Learned estimates of DFT results for materials that may not exist (not calculations)

We ran ML-r²SCAN+U on CuGaO(AsO4) in Pnma, No. 62 and found that its effective mass of a hole (m*h) is 7 m₀.
When the (0001) surface of Cs2Tl2Sb2O7 in P-3m1 is calculated with ML-r2SCAN, the valence band maximum below the vacuum level is 4.9 eV.
When Cmc21 Cs2S3(110) on Fddd RuAl2(101) is calculated with ML-r²SCAN+rVV10 with HSE06 band edges, the band offset VBM(Cs2S3) − VBM(RuAl2) is -1.3 eV.
We ran ML-r2SCAN on ScNbFe3Co in R3m, No. 160 and found that its elastic shear modulus is 75 GPa.